Machine-learning estimates (not calculations)

According to an ML model of the study of adsorption in HSE06 (starting from r2SCAN's structures), the (111) surface of La6Ga3Cu6Si14Ni7 (space group P4/mmm) has an E<sub>ads</sub>(H) from HSE06 of -0.54 eV.
At the ML-RPBE level, the (010) face of Ra<sub>3</sub>Sr<sub>9</sub>NbSn<sub>6</sub>AsOs (space group Pc, No. 7) shows a DFT-RPBE adsorption energy E<sub>ads</sub> of H of -0.55 eV.
According to an ML model of the study of adsorption in HSE06 (starting from r2SCAN's structures), the (113) face of Ca<sub>3</sub>Hf<sub>2</sub>Pd<sub>3</sub> (space group Cmcm, No. 63) has an E<sub>ads</sub>(Cl) from HSE06 of -2.95 eV.
At the ML model of the study of adsorption in HSE06 (starting from r2SCAN's structures) level, the (110) face of Sc<sub>3</sub>MgRu<sub>4</sub> (space group P4/mmm, No. 123) shows an E<sub>ads</sub>(O) from HSE06 of -1.86 eV.
At the ML-RPBE level, the (10-12) face of Nb<sub>4</sub>VS<sub>8</sub> (space group P6<sub>3</sub>/mmc, No. 194) shows a RPBE adsorption energy of CO of -1.14 eV.
According to an ML model of the study of adsorption in HSE06+D4 (starting from r2SCAN's structures), the (112) face of ordered Ba<sub>0.75</sub>Sr<sub>0.25</sub>GaAg<sub>2</sub> (space group P4<sub>2</sub>/mmc, No. 131) has a ΔE<sub>ads</sub> of O (HSE06-D4) of -1.03 eV.
At the ML model of the study of adsorption in HSE06+D4 (starting from r2SCAN's structures) level, the (102) face of WRh<sub>2</sub>Ag (space group P4/mmm, No. 123) shows an E<sub>ads</sub> of CO (HSE06+D4) of -2.34 eV.
At the ML-r2SCAN meta-GGA level, the (001) face of VPt<sub>14</sub>Zn (space group P4/mmm, No. 123) shows an E<sub>ads</sub>(S) from r2SCAN of -1.93 eV.